Surrogate-model predictions

When a tetragonal Nb3Si2(110)/trigonal TiSe2(0001) stack is calculated with surrogate r2SCAN+rVV10, the work of separation is 1.8 J/m².

When a hexagonal Zn(10-10)/rhombohedral RbSmO2(0001) stack is calculated with surrogate r2SCAN+rVV10 (remark: this method failed a lab check: work of separation), the work of separation is 0.4 J/m².

We ran surrogate r2SCAN+rVV10 on Ce(001) on HfGeO4(001) (scheelite structure) (remark: this method failed a lab check: a work of adhesion's change between two substrates) and found that its work of separation is 2.9 J/m².

We ran surrogate r2SCAN+rVV10 on a cubic BaMoO3(100)/rock-salt ThSe(100) stack and found that its work of separation is 3.4 J/m².

We ran surrogate r2SCAN+rVV10 on a cubic PtSn2(111)/cubic GaP(111)B stack (remark: this method failed a lab check: work of separation) and found that its work of separation is 1.5 J/m².

We ran surrogate r2SCAN+rVV10 on a rhombohedral BiAlO3(11-20)/rhombohedral RbIO3(11-20) stack and found that its work of separation is 0.9 J/m².

When a monoclinic MgWO4(010)/tetragonal ZnF2(100) stack is calculated with surrogate r2SCAN+rVV10, the work of separation is 0.7 J/m².

When a trigonal Sb2Te(0001)/hexagonal MnAs(10-11) stack is calculated with surrogate r2SCAN+rVV10, the work of separation is 0.9 J/m².

When P63/mmc PtSb(10-10) on Cmc21 Bi2GeO5(100) is calculated with surrogate r2SCAN+rVV10 (remark: this method failed a lab check: work of separation), the work of separation is 0.4 J/m².

When a trigonal MgBe2N2(0001)/cubic SrCl2(111) stack is calculated with surrogate r2SCAN+rVV10, the work of separation is 0.3 J/m².

We ran surrogate r2SCAN+rVV10 on a rhombohedral LiCoO2(0001)/palmierite-type Ba3P2O8(0001) stack and found that its work of separation is 1.6 J/m².

We ran surrogate r2SCAN+rVV10 on a hexagonal HfB2(0001)/orthorhombic BiTi8O7(010) stack and found that its work of separation is 3.5 J/m².

We ran surrogate r2SCAN+rVV10 on Fm-3m HfN(100) on P63/mmc Ti3Al(10-10) and found that its work of separation is 3.1 J/m².

We ran surrogate r2SCAN+rVV10 on Fm-3m ScB12(110) on F-43m ScPtSb(110) (remark: this method failed a lab check: work of separation) and found that its work of separation is 2.7 J/m².

When a fcc Al(111)/antifluorite Li2O(111) stack is calculated with surrogate r2SCAN+rVV10 (remark: this method failed a lab check: work of separation), the work of separation is 0.7 J/m².

When a cubic ZrB12(100)/rhombohedral Ti2O3(01-12) stack is calculated with surrogate r2SCAN+rVV10, the work of separation is 2.7 J/m².

When a hexagonal Hf3Al3C5(0001)/tetragonal CuAl2(101) stack is calculated with surrogate r2SCAN+rVV10, the work of separation is 2.3 J/m².

When Cmcm Sr3Sn2O7(100) on Fd-3m ZnCr2O4(100) is calculated with surrogate r2SCAN+rVV10, the work of separation is 1.7 J/m².

When TiB(101) with a Nb(110) overlayer is calculated with surrogate r2SCAN+rVV10 (remark: this method has passed no lab check, and failed one on pairs that react), the work of separation is 5.2 J/m².

We ran surrogate r2SCAN+rVV10 on CeO2(111) with a Zn(0001) overlayer (remark: this method failed a lab check: a work of adhesion's change between two substrates) and found that its work of separation is 1.1 J/m².

When an orthorhombic CoGe2(110)/fcc Ni(110) stack is calculated with surrogate r2SCAN+rVV10, the work of separation is 4 J/m².

When a tetragonal Nd2O2Te(103)/half-Heusler LiAlSi(110) stack is calculated with surrogate r2SCAN+rVV10, the work of separation is 1 J/m².

We ran surrogate r2SCAN+rVV10 on R-3m CaGa2As2(10-14) on Pmc21 AlGaN2(010) [wurtzite (10-10)] and found that its work of separation is 1.1 J/m².

We ran surrogate r2SCAN+rVV10 on a B2 YAg(100)/orthorhombic YSi(010) stack and found that its work of separation is 1.8 J/m².

When an antiperovskite K3OI(110)/β-Ba2TiO4(10-1) stack is calculated with surrogate r2SCAN+rVV10, the work of separation is 0.6 J/m².

When a cubic Co2MnSi(111)/rhombohedral RbSmO2(10-14) stack is calculated with surrogate r2SCAN+rVV10 (remark: this method failed a lab check: work of separation), the work of separation is 1.6 J/m².

When a tetragonal GeO2(100)/monoclinic NdSe2(100) stack is calculated with surrogate r2SCAN+rVV10, the work of separation is 0.8 J/m².

We ran surrogate r2SCAN+rVV10 on a MoSi2-type TaNi2(001)/hexagonal WN(10-12) stack and found that its work of separation is 4.8 J/m².

When Im-3m K(110) on P63/mmc Ru(10-11) is calculated with surrogate r2SCAN+rVV10, the work of separation is 1.2 J/m².

When R-3m Sb(0001) on Pnnm CuSe2(010) is calculated with surrogate r2SCAN+rVV10, the work of separation is 0.4 J/m².

When a cubic ZnS(110)/cubic MgSe2(110) stack is calculated with surrogate r2SCAN+rVV10, the work of separation is 0.6 J/m².

When a fcc Ag(100)/trigonal Te(10-10) stack is calculated with surrogate r2SCAN+rVV10 (remark: this method failed a lab check: work of separation), the work of separation is 1 J/m².